Rough figures, taken from calculations and perturbed at random

Q: What does approximate HSE06 give for F on O's site next to N on O's site in α-Al2O3 in R-3c?
A: The transition level above valence band (+3/+2) is 0.69 eV.

Task: estimate the approximate HSE06 result for the first-neighbour pair formed by the C monovacancy and B at a site normally held by Si in 4H-SiC.
Answer: thermodynamic +1/0 level above the valence band 1.47 eV

Task: estimate the approximate HSE06 result for C substituting for Ga as a nearest neighbour of one Ca atom in place of a host Ga atom in wurtzite GaN.
Answer: transition level above valence band (+1/0) 0.66 eV

Q: What does approximate HSE06 give for a single Ge atom replacing Zr immediately neighbouring Mg occupying one Zr site in monoclinic ZrO2 in P21/c (remark: the host may rearrange around Ge_Zr–Mg_Zr(0))?
A: The transition level above valence band (0/-2) is 1.34 eV.

Q: What does approximate HSE06 give for a complex of N occupying one O site and a vacancy on the O sublattice at nearest-neighbour separation in ferroelectric orthorhombic HfO2 (remark: N_O–v_O(+6) may not be converged; N_O–v_O(+5) may not be converged; a level of N_O–v_O may be missing)?
A: The ε(+6/+5) − E_V is 0.58 eV.

Task: estimate the approximate HSE06 result for fluorine on the oxygen site beside arsenic substituting for silicon in α-quartz SiO2.
Answer: transition level for 0/-2 relative to the VBM 6.89 eV

Q: What does approximate HSE06 give for a vacancy on the N sublattice paired with a single B vacancy at nearest-neighbour distance in c-BN?
A: The -1/-2 charge-state transition energy above the VBM is 2.88 eV.

Task: estimate the approximate HSE06 result for Ga in place of one Zn atom paired with Li at a Zn site in InGaZnO4 in P2/m (an ordered alloy).
Answer: +1/0 charge-state transition energy above the VBM -0.13 eV

Task: estimate the approximate HSE06 result for a single Sb atom replacing Si with the Ge monovacancy as its nearest neighbour in SiGe, ordered as zinc blende (the real alloy is random) (remark: Sb_Si–v_Ge(-1) can rearrange into a lower defect; Sb_Si–v_Ge(-2) can rearrange into a lower defect; Sb_Si–v_Ge can rearrange into a lower defect).
Answer: -1/-2 level, VBM-referenced 1.12 eV

Q: What does approximate HSE06 give for La on Hf's site next to Mg on Hf's site in HfZrO4 in Pc (an ordered alloy) (remark: the host may rearrange around La_Hf–Mg_Hf(+1))?
A: The ε(+1/0) − E_V is 0.72 eV.

Task: estimate the approximate HSE06 result for substitutional yttrium on the aluminum sublattice beside substitutional titanium on the aluminum sublattice in wurtzite AlN.
Answer: +1/0 level, VBM-referenced 3.7 eV

Q: What does approximate HSE06 give for the 1NN complex of substitutional Pt on the Si site with Ga on the Si sublattice in diamond cubic Si in Fd-3m?
A: The ε(+1/0) referenced to the valence band edge is 1.06 eV.